ML estimates for materials that may not exist:

CuGa3Ir2 (#65) was studied in ML-r2SCAN, where its absorptive part of the interband relative permittivity at 5 eV equals 10.